# Learned estimates of DFT results for known or invented materials

Task: estimate the ML-r²SCAN+D4 result for a (001) slab of S3P2 (C2/m, monoclinic).
Answer: γ_surf 0.11 J m-2

Task: estimate the ML-DFT-PBEsol result for a (100) slab of Sr8LuAu5 (Pmc21, orthorhombic).
Answer: γ_surf 0.54 J m-2